compound	space group	system	functional	remark	result
O6SnTi2	P2/c, #13	Ti_i, in the growth that favours it most	ML-r²SCAN with HSE06 band edges	further charges may be stable	formation energy with Fermi level in mid gap -1.63 eV
InGaP2(001) contacted by Nb3Rh	-	-	ML-r²SCAN with HSE06 band edges	this method failed a lab check	electron barrier 0.76 eV
amorphous ScYSiOx (Sc:Y:Si = 44:42:14)	-	-	an ML model of a learned potential	-	density 4.27 g/cm³
AlAs0.6875P0.1875Sb0.125/Al0.5625Ga0.4375As0.6875P0.3125 on GaAs0.375Sb0.625(001)	-	-	ML-HSE06+SOC	this method failed a lab check	hole barrier from the first layer into the second -0.08 eV
amorphous Ge–As–Te–S (30 at.% Ge, 22 at.% As, 8 at.% Te and 40 at.% S)	-	-	ML-r²SCAN with HSE06's shift	a learned potential made the glass; this method failed a lab check	estimated Tauc gap 1.20 eV
Nb2CS2/single-layer h-BN contact	-	-	ML-r²SCAN+rVV10	-	unrelaxed work of separation 0.30 J/m²
InAsP (P content 87.5%)/InGaAs (In content 43.75%) heterostructure on a (001) GaAs substrate	-	-	ML-HSE06+SOC	this method failed a lab check	hole barrier from the first layer into the second -0.35 eV
Ge2Pd2Y	I4/mmm, #139	paired Ge-on-Pd and Pd-on-Ge antisites, charge: 0	ML-DFT (r2SCAN)	-	energy to exchange two nearby atoms 1.55 eV
CsS8Sc5	C2/m, #12	-	ML-HSE06+D3	-	static dielectric constant 16.7
BeP4	Cm, #8	-	ML-DFT (r2SCAN)	without LO-TO splitting	highest zone-center phonon frequency 638 cm-1
LaInO3/Ba0.5Sr0.5ZrO3 on SrZr0.5Sn0.5O3(001)	-	-	an ML model of a dielectric-dependent hybrid+SOC	this method failed a lab check	hole barrier from the first layer into the second 0.61 eV
Ca2LuO6Sb	R3, #146	-	ML-DFT (r2SCAN)	-	electronic permittivity 3.69